Estimated by a model fitted to DFT

crystal, method, separation work [J m⁻²]
Cmcm TiSi2(001) on Fm-3m Co2FeAl(111), estimated r²SCAN+rVV10, 4.26
Im-3m Nb(111) on Fm-3m Au(110), estimated r²SCAN+rVV10, 4.22
tetragonal MoO2(100)/HfIr3(111) interface, estimated r²SCAN+rVV10, 2.86
YRh2(110)/tetragonal MoO2(100) interface, estimated r²SCAN+rVV10, 2.81
Ag2O3(010)/TiO2(112) [I41/amd] interface, estimated r²SCAN+rVV10, 1.4
P42/mnm RuO2(110) on Im-3m Li(100), estimated r²SCAN+rVV10, 3.43
Be(0001)/TaP(101) interface, estimated r²SCAN+rVV10, 2.8
R-3c Ga2O3(10-11) on Fm-3m NaH(100), estimated r²SCAN+rVV10, 0.99